Estimated by a model fitted to DFT

sapphire (aluminum(III) oxide), Zn(Al)-Fe(Al) by ML-HSE (remark: shallow levels aren't counted) => (-/2-) double acceptor level below the conduction band 3.33 eV
zinc blende ZnS, Sr(Zn)-Cl(S) by ML-HSE => complex binding energy (energy released on pairing) for EF at the CBM 0.24 eV
tetragonal strontium titanium trioxide (No. 140), Al(i) diffusion, q=+1 by ML-r²SCAN => migration barrier 1.24 eV
indium gallium zinc oxide (No. 10), V(In)-Na(In), ordered mixed crystal by estimated HSE => complex binding energy (energy released on pairing) for Na(In)′′ + V(In)^{×} ⇌ (Na(In)-V(In))′′ 0.5 eV
monoclinic ZrO2 (P21/c), Li on Zr's site next to Te on O's site by estimated HSE => complex binding energy (energy released on pairing) for Li(Zr)^{•} + Te(O)^{••••} ⇌ (Li(Zr)-Te(O))^{•••••} 5.68 eV
4H-carborundum (No. 186), Ru(i) diffusion, q=+4 by ML-estimated r²SCAN => migration barrier 3.04 eV
zircon-type hafnium(IV) silicate, Ta(Hf)-Ga(Hf) by estimated HSE (remark: shallow levels aren't counted) => (3-/4-) transition level above the valence band 6.78 eV
zinc monoxide, Se(O)-Ba(Zn) by ML-HSE (remark: shallow levels aren't counted) => (2+/+) double donor level below the conduction band 2.05 eV